Calculated results with some random noise added

Formula; Space group; Case; Method; Remark; Result
β-Si3N4; -; Al replacing a Si atom next to a H interstitial; approximate HSE06; -; 0/-2 thermodynamic level (from VBM) 4.36 eV
LiTaO3; R3c; interstitial F diffusion, rhombohedral, charge +1; approximate HSE06; "The r2SCAN search in 80 sites also met a path whose top is at only about 2.2 eV; At the highest saddle the closed shell isn't the lowest electronic state"; kinetic barrier to long-range diffusion (in all three dimensions) 3.42 eV
silicon; -; complex of substitutional Se on the Si site and H at an interstitial site at nearest-neighbour separation; approximate HSE06; -; equilibrium binding energy at mid-gap 1.4 eV
4H-SiC; -; nearest-neighbor pair of the Si vacancy and B at a C site; approximate HSE06; "B_C–v_Si can rearrange into a lower defect; v_Si can rearrange into a lower defect"; complex binding energy, B_C(-1) + v_Si(-2) → B_C–v_Si(-3) 0.15 eV